Surrogate-model predictions for real and hypothetical materials (not calculations).

Calculations on the (102) face of Ba2Li6Ge2SbS11 (I-42m) with ML-r2SCAN+rVV10 yield a surface energy per unit area of 0.51 J m-2. Calculations on the (10-10) face of Sc6CoTe2 (P-62m) with ML-r2SCAN+rVV10 yield a surface energy per unit area of 0.93 J m-2. Calculations on the (310) surface of Sc3TlN (Pm-3m) with ML-r2SCAN+rVV10 yield a surface energy per unit area of 1.93 J m-2. Calculations on the (2-1-12) face of Pt7Zn2 (P-31m) with ML-r2SCAN+rVV10 yield a surface energy per unit area of 2.04 J m-2. With ML-r2SCAN+U, we obtain for the (100) surface of NiMo2O7 (Pbcn) a surface energy per unit area of 0.39 J m-2. Calculations on the (212) surface of La9Mg2In (P4/mmm) with ML-r2SCAN meta-GGA yield a surface energy per unit area of 0.80 J m-2. With ML-r2SCAN meta-GGA, we obtain for the (101) face of Au3NiIr5Zn (P1) a surface energy per unit area of 1.60 J m-2. Calculations on the (312) face of ReLi4N5 (I-4) with ML-r2SCAN meta-GGA yield a surface energy per unit area of 0.76 J m-2. Calculations on the (001) surface of Fe2InZn2 (Cmmm) with ML-r2SCAN meta-GGA yield a surface energy per unit area of 1.26 J m-2. With ML-r2SCAN meta-GGA, we obtain for the (100) face of SrScGe3 (I4mm) a surface energy per unit area of 0.61 J m-2. Calculations on the (-111) face of erbium orthoborate (P-1) with ML-r2SCAN meta-GGA yield a surface energy per unit area of 0.90 J m-2. With ML-r2SCAN meta-GGA, we obtain for the (001) surface of AgMg2AlO4 (I-42m) a surface energy per unit area of 1.55 J m-2. With ML-r2SCAN+rVV10, we obtain for the (110) face of Ge2ON2 (Cmc21) a surface energy per unit area of 1.71 J m-2. Calculations on the (111) face of Y2NiIrAl4 (Cm) with ML-r2SCAN meta-GGA yield a surface energy per unit area of 1.51 J m-2. Calculations on the (101) surface of BaGe2O5 (Pnma) with ML-r2SCAN meta-GGA yield a surface energy per unit area of 0.65 J m-2. With ML-r2SCAN meta-GGA, we obtain for the (0001) face of Cd3B2I12 (P-3) a surface energy per unit area of 0.03 J m-2. With ML-r2SCAN meta-GGA, we obtain for the (120) face of IrNb4 (I4/m) a surface energy per unit area of 2.72 J m-2. With ML-r2SCAN meta-GGA, we obtain for the (114) face of CaAg5F8 (I-4) a surface energy per unit area of 0.41 J m-2. With ML-r2SCAN+rVV10, we obtain for the (110) face of Zn6CoCuTe8 (P4mm) a surface energy per unit area of 0.47 J m-2. With ML-r2SCAN meta-GGA, we obtain for the (100) surface of BeCd3Te4 (P4/mbm) a surface energy per unit area of 0.25 J m-2. Calculations on the (010) face of Ga3SbTe2Se (Cm) with ML-r2SCAN+rVV10 yield a surface energy per unit area of 0.53 J m-2. With ML-r2SCAN meta-GGA, we obtain for the (201) face of ZrCr3Fe9Co7 (P42/mmc) a surface energy per unit area of 2.51 J m-2. With ML-r2SCAN meta-GGA, we obtain for the (31-2) face of Zr2ZnGa3 (Cm) a surface energy per unit area of 1.49 J m-2. Calculations on the (20-1) surface of K2LaBiTe4 (P2/m) with ML-r2SCAN+rVV10 yield a surface energy per unit area of 0.38 J m-2.